Machine-learning estimates, not calculations

## Al2O3 in R-3c, Cr migration by the interstitial mechanism, corundum, charge +2
ML-estimated HSE06 results
migration barrier: 3.86 eV